Throughout this document, values are a machine-learned model's estimates of what the named functional would produce, not calculations or measurements. Some random noise has been added.

The value we adopt for the ML-predicted HSE06 hybrid DFT incremental binding energy (separate cluster and interstitial minus the combined complex, all neutral) of the Al_i defect held at the Be2V cluster in diamond cubic Si (Fd-3m) is about 3.9 eV.
ML-predicted HSE06 hybrid DFT | the complex formed by a H-for-O substitution and a vanadium-for-Ti substitution in anatase titanium dioxide | binding energy (positive if they attract) (between neutral defects) | 1.75 eV
Result for an O monovacancy paired with In substituting for Hf in o-HfO2 (Pca21, no. 29), ML-predicted HSE06 hybrid DFT level, Eb (energy released on pairing) for neutral pair from neutral constituents: 4.4 eV.
Note on Cd(0001) bonded to B-terminated NbB<sub>2</sub>(0001) with Cl impurities at 1.2e15 cm⁻² in between (remark: not checked against measurements): relaxed separation energy per unit area with ML-predicted r2SCAN meta-GGA is 0.0 J m⁻².
For the relaxed separation energy per unit area of the interface between Ir(111) and ZnO(10-10) containing an amount of B equivalent to 0.25 ML (remark: this method failed a lab check: a work of adhesion's change between two substrates), ML-predicted r2SCAN+rVV10 yields about 2.93 J m⁻².
With the ML-predicted r2SCAN meta-GGA functional, the relaxed interfacial work of separation for the interface between In(101) and MgF<sub>2</sub>(110) containing B at 7.1 atoms per nm² (remark: not checked against measurements) works out to 0.03 J m⁻².
